Machine-learning estimates, not calculations

Within ML-HSE06, N on Si's site next to interstitial Li in 4H-SiC (P63mc) is found to have a binding energy of the complex (positive means attraction) for EF at midgap of 0.68 eV.

Within surrogate HSE06, interstitial Cu next to interstitial N in monoclinic HfO2 (P21/c) is found to have a binding energy of the complex (positive means attraction) for neutral defects of 3.28 eV.